Estimates, from a fitted model

Typical ML-estimated compression modulus of CrSeBr: 21.4 gigapascals

The ML-estimated bulk modulus B exhibited by rock-salt CoH is 229 GPa.

<!-- HfZrAlC ML-estimated bulk modulus: 161 gigapascals -->

The room-temperature ML-estimated volume modulus in TiNiAs (Pnma) is 141 gigapascals.